a-Si0.76B0.11Al0.09La0.04O0.979N0.6; ML-r2SCAN with HSE06's shift (remark: a learned potential made the glass; this method failed a lab check); predicted Tauc gap: 5.31 eV
a-Pb28Si23Se49 (at.%); ML-r2SCAN with HSE06's shift (remark: a learned potential made the glass; this method failed a lab check); predicted Tauc gap: 1.40 eV
amorphous Mo41Hf25Ti22Ge12 oxide; ML-r2SCAN with HSE06's shift (remark: a learned potential made the glass; this method failed a lab check); predicted Tauc gap: 4.06 eV
a-Ge20Sb7Te44S29 (at.%); ML-r2SCAN with HSE06's shift (remark: a learned potential made the glass; this method failed a lab check); predicted Tauc gap: 0.88 eV
amorphous Ge23Ga26As5S46; ML-r2SCAN with HSE06's shift (remark: a learned potential made the glass; this method failed a lab check); predicted Tauc gap: 1.22 eV
amorphous Si87Zn13 oxide; ML-r2SCAN with HSE06's shift (remark: a learned potential made the glass; this method failed a lab check); predicted Tauc gap: 5.73 eV
a-(Ta2O5)0.587(PbO)0.413; ML-r2SCAN with HSE06's shift (remark: a learned potential made the glass; this method failed a lab check); predicted Tauc gap: 4.30 eV
a-(MgO)0.64(GeO2)0.2(SiO2)0.13(SrO)0.03; ML-r2SCAN with HSE06's shift (remark: a learned potential made the glass; this method failed a lab check); predicted Tauc gap: 4.55 eV
a-Ge12Sb43Te14S31 (at.%); ML-r2SCAN with HSE06's shift (remark: a learned potential made the glass; this method failed a lab check); predicted Tauc gap: 0.61 eV
a-(HfO2)0.5(SiO2)0.4(TiO2)0.1; ML-r2SCAN with HSE06's shift (remark: a learned potential made the glass; this method failed a lab check); predicted Tauc gap: 4.50 eV
a-Si0.9P0.1O0.542N1.006; ML-r2SCAN with HSE06's shift (remark: a learned potential made the glass; this method failed a lab check); predicted Tauc gap: 4.92 eV
a-(WO3)0.453(Sc2O3)0.157(ZrO2)0.289(K2O)0.101; ML-r2SCAN with HSE06's shift (remark: a learned potential made the glass; this method failed a lab check); predicted Tauc gap: 4.37 eV
a-Ge12Sb49Te26Se13 (at.%); ML-r2SCAN with HSE06's shift (remark: a learned potential made the glass; this method failed a lab check); predicted Tauc gap: 0.40 eV
amorphous Al47Si38La15 oxynitride with 8% N; ML-r2SCAN with HSE06's shift (remark: a learned potential made the glass; this method failed a lab check); predicted Tauc gap: 5.91 eV
a-Ge5Sb19Se76 (at.%); ML-r2SCAN with HSE06's shift (remark: a learned potential made the glass; this method failed a lab check); predicted Tauc gap: 1.33 eV
a-Ag36In23Te41 (at.%); ML-r2SCAN with HSE06's shift (remark: a learned potential made the glass; this method failed a lab check); predicted Tauc gap: 0.83 eV
a-Al0.51Si0.28Sc0.21O1.113N0.351; ML-r2SCAN with HSE06's shift (remark: a learned potential made the glass; this method failed a lab check); predicted Tauc gap: 4.85 eV
a-(SiO2)0.817(B2O3)0.095(Y2O3)0.089; ML-r2SCAN with HSE06's shift (remark: a learned potential made the glass; this method failed a lab check); predicted Tauc gap: 6.77 eV
amorphous Ta40Zr36Hf24 oxide; ML-r2SCAN with HSE06's shift (remark: a learned potential made the glass; this method failed a lab check); predicted Tauc gap: 4.84 eV
a-Al14As6Te27Se53 (at.%); ML-r2SCAN with HSE06's shift (remark: a learned potential made the glass; this method failed a lab check); predicted Tauc gap: 0.95 eV
a-Hf0.57Sc0.24Al0.19O1.046N0.492; ML-r2SCAN with HSE06's shift (remark: a learned potential made the glass; this method failed a lab check); predicted Tauc gap: 3.73 eV
a-(Al2O3)0.835(TiO2)0.165; ML-r2SCAN with HSE06's shift (remark: a learned potential made the glass; this method failed a lab check); predicted Tauc gap: 4.31 eV
Al0.86Si0.14O0.66N0.61 glass; ML-r2SCAN with HSE06's shift (remark: a learned potential made the glass; this method failed a lab check); predicted Tauc gap: 4.48 eV
a-(Nb2O5)0.91(Ta2O5)0.09; ML-r2SCAN with HSE06's shift (remark: a learned potential made the glass; this method failed a lab check); predicted Tauc gap: 4.15 eV
amorphous Ni65Al26La9 oxide; ML-r2SCAN with HSE06's shift (remark: a learned potential made the glass; this method failed a lab check); predicted Tauc gap: 4.30 eV
a-(SrO)0.68(BaO)0.32; ML-r2SCAN with HSE06's shift (remark: a learned potential made the glass; this method failed a lab check); predicted Tauc gap: 3.47 eV
a-(Ta2O5)0.333(TeO2)0.389(TiO2)0.222(Nb2O5)0.056; ML-r2SCAN with HSE06's shift (remark: a learned potential made the glass; this method failed a lab check); predicted Tauc gap: 4.03 eV
a-Sb20Te59Se21 (at.%); ML-r2SCAN with HSE06's shift (remark: a learned potential made the glass; this method failed a lab check); predicted Tauc gap: 0.62 eV
a-(ZrO2)0.432(Ta2O5)0.136(TiO2)0.239(HfO2)0.193; ML-r2SCAN with HSE06's shift (remark: a learned potential made the glass; this method failed a lab check); predicted Tauc gap: 4.44 eV
a-(Al2O3)0.59(SiO2)0.291(B2O3)0.12; ML-r2SCAN with HSE06's shift (remark: a learned potential made the glass; this method failed a lab check); predicted Tauc gap: 6.08 eV
a-(P2O5)0.4(Y2O3)0.26(Al2O3)0.21(La2O3)0.13; ML-r2SCAN with HSE06's shift (remark: a learned potential made the glass; this method failed a lab check); predicted Tauc gap: 6.62 eV
a-(B2O3)0.78(Y2O3)0.22; ML-r2SCAN with HSE06's shift (remark: a learned potential made the glass; this method failed a lab check); predicted Tauc gap: 6.86 eV